Estimates from a network trained on simulations for known or invented materials.

With ML-r²SCAN, we obtain for TlYNbO2 in P-3m1 a modulus of elasticity in shear of 52 GPa. With ML-r2SCAN+rVV10 with HSE06 band edges, we obtain for I4/mcm Hf2Si(001) on Fm-3m Cs2TeCl6(111) (remark: this method failed a lab check) a barrier height Φ_Bn of 0.65 eV. Calculations on HfSb in Cmcm with ML-r²SCAN yield a modulus of elasticity in shear of 59 GPa. With an ML model of a dielectric-dependent hybrid + spin-orbit coupling, we obtain for the junction between SrTiO3 and Ca0.5Pb0.5Hf0.25Ge0.75O3, strained to SrTiO3 (001) (remark: this method failed a lab check) a conduction band offset of Ca0.5Pb0.5Hf0.25Ge0.75O3 with respect to SrTiO3 of 0.92 eV. Calculations on Cu1 Se2 Y1 in P3m1 with ML-r2SCAN+rVV10 yield a Tr(κ_L)/3 of the isotopically pure material at 300 K (BTE, r2SCAN functional) of 3.4 W m⁻¹ K⁻¹. Calculations on Cu4 I1 Ta3 in Pmn21 with ML-r²SCAN yield a compression modulus of 82 GPa. With ML-r2SCAN+rVV10, we obtain for the (110) surface of RhTaO4 in I41md (from the bulk band edges) an E_vac − E_VBM of 6.81 eV. Calculations on Ag1 Ga1 S4 Sn1 in I-4 with ML-r2SCANh yield a high-frequency dielectric constant ε_∞ of 5.56. Calculations on YAu on β-Ga2O3(-201) with ML-r²SCAN yield an interface energy E_int of -4.40 J m⁻². Calculations on Ga3 La2 P1 Pt4 in P-4m2 with ML-r²SCAN yield an estimated E_g of 0.00 eV. With ML-r2SCAN with HSE06 band edges, we obtain for Co on Y's site in YLu3Ta9Sb3O36 in P21/c (remark: further charges may be stable) a (1+/0) defect level above the top of the valence band of 0.95 eV. With ML-r2SCAN with HSE06's shift, we obtain for non-crystalline Zr21La6As6Se67 (at.%) (remark: a learned potential made the glass; this method failed a lab check) an estimated optical band gap E_g from the Tauc plot of 1.82 eV. Calculations on amorphous Si83Sc17 oxide with ML-HSE06 (remark: a learned potential made the glass) yield an estimated band gap including tail states of 5.84 eV. Calculations on 1L GeS on a Mo(111) electrode with ML-r2SCAN+rVV10 with HSE06 band edges (remark: this method failed a lab check) yield a barrier height Φ_Bn of 1.08 eV. With ML-r²SCAN, we obtain for In1 Sn2 Sr2 in R-3m a modulus of elasticity in shear of 16.2 GPa. With ML-r²SCAN, we obtain for Li4 O5 U1 in I4/m (temp. 300 K) a lattice thermal conductivity κ_l in the absence of isotopic disorder of 4.2 W m⁻¹ K⁻¹. Calculations on a bilayer of AgAlNb2S6 with ML-r2SCAN+rVV10 (remark: this method failed a lab check) yield a work of separation W_sep of 0.341 J m⁻². Calculations on a dilute In solute in Ge in P63/mmc with ML-r²SCAN yield a solution energy E_sol (elemental solute reference) of 0.86 eV. With ML-r2SCAN+rVV10, we obtain for a neutral As vacancy in Ga2AsP in I-42d (As-rich) a ΔE_f of 4.01 eV. Calculations on the Cu(001)–C49-structured TiSi2(010) interface with ML-r2SCAN+rVV10 (remark: this method failed a lab check) yield a W_sep of 3.12 J m⁻². Calculations on a dilute Sr impurity in W in Im-3m with ML-r²SCAN yield a solution energy E_sol (elemental solute reference) of 6.27 eV. With ML-HSE06, we obtain for the point defect Cs_i in Cd1 Cl3 Cs1 in Pnma (remark: further charges may be stable) a (1+/0) defect level above the top of the valence band of 4.00 eV. With ML-r2SCAN+rVV10 with HSE06 band edges, we obtain for 1L MoTe2 on an AuIn2(111) electrode (remark: this method failed a lab check) a barrier height Φ_Bn of 0.53 eV. With ML-r2SCAN+rVV10, we obtain for bilayer PdTeS (remark: this method failed a lab check) a work of separation W_sep of 0.546 J m⁻².